# Output of a DFT surrogate for real and hypothetical materials (not first-principles results)

Calculations on the monoclinic HfZrO4 (001) [ferroelectric hafnia (100)]/SiC (100) (F-43m) heterointerface with ML-r²SCAN+rVV10 with HSE06 band edges yield an E_v(HfZrO4) - E_v(SiC) of -2.5 eV.
With ML-r²SCAN+rVV10 with HSE06 band edges, we obtain for Pnnm RuAs2(001) on I-42d CuGaS2(101) an E_v(RuAs2) - E_v(CuGaS2) of 0.5 eV.
Calculations on the orthorhombic BaSiO3 (001)/monoclinic Ga4GeO8 (001) heterointerface with ML-r²SCAN+rVV10 with HSE06 band edges yield an E_v(BaSiO3) - E_v(Ga4GeO8) of 0.1 eV.
With ML-r²SCAN+rVV10 with HSE06 band edges, we obtain for the cubic NdPdBi (110)/cubic CsF (100) heterointerface (remark: 4f levels left out) an E_v(NdPdBi) - E_v(CsF) of 6.3 eV.
Calculations on P63mc InN(10-10) on P312 SrGeTeO6(11-20), fit 2 with ML-r²SCAN+rVV10 with HSE06 band edges yield an E_v(InN) - E_v(SrGeTeO6) of 2.4 eV.
With ML-r²SCAN+rVV10 with HSE06 band edges, we obtain for the tetragonal ThCl4 (100)/cubic ZnGa2O4 (100) heterointerface an E_v(ThCl4) - E_v(ZnGa2O4) of 0.9 eV.
Calculations on the cubic Rb2Se (111)/hexagonal InN (0001)A heterointerface with ML-r²SCAN+rVV10 with HSE06 band edges yield an E_v(Rb2Se) - E_v(InN) of -0.8 eV.
With ML-r²SCAN+rVV10 with HSE06 band edges, we obtain for the cubic Ca4Al6O13 (100)/rhombohedral RbHoS2 (10-11) heterointerface (remark: 4f levels left out) an E_v(Ca4Al6O13) - E_v(RbHoS2) of -1.5 eV.
Calculations on the tetragonal SrO2 (001)/cubic ScNiSb (110) heterointerface with ML-r²SCAN+rVV10 with HSE06 band edges yield an E_v(SrO2) - E_v(ScNiSb) of -2.2 eV.
With ML-r²SCAN+rVV10 with HSE06 band edges, we obtain for the rhombohedral RbNdS2 (10-11)/orthorhombic BaSiN2 (010) heterointerface (remark: 4f levels left out) an E_v(RbNdS2) - E_v(BaSiN2) of -2.1 eV.
Calculations on Pmc21 ScAlN2(100) [wurtzite (11-20)] on F-43m GaAs(111)B, fit 2 with ML-r²SCAN+rVV10 with HSE06 band edges yield an E_v(ScAlN2) - E_v(GaAs) of -1.3 eV.
With ML-r²SCAN+rVV10 with HSE06 band edges, we obtain for the cubic AlSb (110)/tetragonal SnO2 (100) heterointerface, coincidence cell 2 an E_v(AlSb) - E_v(SnO2) of 3.2 eV.
Calculations on the orthorhombic Sr3Sn2O7 (001)/cubic InP (110) heterointerface with ML-r²SCAN+rVV10 with HSE06 band edges yield an E_v(Sr3Sn2O7) - E_v(InP) of -2.4 eV.
Calculations on P2/c YTaO4(001) on P63/mmc WSe2(0001) with ML-r²SCAN+rVV10 with HSE06 band edges yield an E_v(YTaO4) - E_v(WSe2) of -3.4 eV.
Calculations on the cubic CuI (100)/cubic RbH (111) heterointerface with ML-r²SCAN+rVV10 with HSE06 band edges yield an E_v(CuI) - E_v(RbH) of 0.5 eV.
Calculations on the orthorhombic BaCu2S2 (001)/rhombohedral Ca2AsI (10-14) heterointerface with ML-r²SCAN+rVV10 with HSE06 band edges yield an E_v(BaCu2S2) - E_v(Ca2AsI) of -0.1 eV.
Calculations on the cubic GaN (100)/tetragonal PbTiO3 (100) heterointerface with ML-r²SCAN+rVV10 with HSE06 band edges yield an E_v(GaN) - E_v(PbTiO3) of 0.0 eV.
With ML-r²SCAN+rVV10 with HSE06 band edges, we obtain for F-43m TiCoSb(110) on I-42d CuInSe2(110), fit 2 an E_v(TiCoSb) - E_v(CuInSe2) of 0.3 eV.
With ML-r²SCAN+rVV10 with HSE06 band edges, we obtain for R-3m RbDyO2(10-14) on R-3c LaAlO3(11-20) (remark: 4f levels left out) an E_v(RbDyO2) - E_v(LaAlO3) of 0.7 eV.
With ML-r²SCAN+rVV10 with HSE06 band edges, we obtain for the rhombohedral BaSnF6 (01-12)/orthorhombic Si2N2O (110) heterointerface an E_v(BaSnF6) - E_v(Si2N2O) of -3.6 eV.
With ML-r²SCAN+rVV10 with HSE06 band edges, we obtain for the cubic MgTe2 (100)/rhombohedral ScAlCO (01-12) heterointerface an E_v(MgTe2) - E_v(ScAlCO) of -0.6 eV.
Calculations on the orthorhombic Ca2Sn (100)/rhombohedral Sb2Te3 (0001) heterointerface with ML-r²SCAN+rVV10 with HSE06 band edges yield an E_v(Ca2Sn) - E_v(Sb2Te3) of 0.6 eV.
Calculations on the orthorhombic Rb2Se3 (010)/cubic BeTe (100) heterointerface with ML-r²SCAN+rVV10 with HSE06 band edges yield an E_v(Rb2Se3) - E_v(BeTe) of -1.0 eV.
Calculations on the orthorhombic Y3TaO7 (110)/cubic PbTe (100) heterointerface with ML-r²SCAN+rVV10 with HSE06 band edges yield an E_v(Y3TaO7) - E_v(PbTe) of -3.0 eV.
Calculations on the monoclinic TaON (11-1)/tetragonal MgF2 (100) heterointerface with ML-r²SCAN+rVV10 with HSE06 band edges yield an E_v(TaON) - E_v(MgF2) of 4.3 eV.
With ML-r²SCAN+rVV10 with HSE06 band edges, we obtain for the monoclinic GdTaO4 (001)/cubic CdTe (110) heterointerface (remark: 4f levels left out) an E_v(GdTaO4) - E_v(CdTe) of -3.0 eV.
Calculations on P-6c2 BaTiSi3O9(0001) on P63/mmc AgCoO2(0001) with ML-r²SCAN+rVV10 with HSE06 band edges yield an E_v(BaTiSi3O9) - E_v(AgCoO2) of -1.9 eV.
With ML-r²SCAN+rVV10 with HSE06 band edges, we obtain for the orthorhombic Zn2SnO4 (001) [spinel (100)]/cubic LiI (100) heterointerface an E_v(Zn2SnO4) - E_v(LiI) of -1.4 eV.
With ML-r²SCAN+rVV10 with HSE06 band edges, we obtain for Fd-3m C(100) on R-3c Al2O3(01-12) an E_v(C) - E_v(Al2O3) of 3.7 eV.
With ML-r²SCAN+rVV10 with HSE06 band edges, we obtain for the cubic Cs2TeCl6 (100)/rhombohedral LaAlO3 (10-14) heterointerface an E_v(Cs2TeCl6) - E_v(LaAlO3) of 0.2 eV.
Calculations on the monoclinic BiVO4 (010)/orthorhombic BaAu2P4 (001) heterointerface with ML-r²SCAN+rVV10 with HSE06 band edges yield an E_v(BiVO4) - E_v(BaAu2P4) of -2.6 eV.
With ML-r²SCAN+rVV10 with HSE06 band edges, we obtain for the rhombohedral RbErO2 (0001)/cubic BaSnO3 (100) heterointerface (remark: 4f levels left out) an E_v(RbErO2) - E_v(BaSnO3) of 2.0 eV.